Estimates from a network trained on simulations for real and hypothetical materials (not first-principles results).

Calculations on glassy Si0.84Y0.16O1.021N0.599 with ML-HSE06 hybrid DFT (remark: a learned potential made the glass) yield a predicted gap with tail states of 4.51 eV.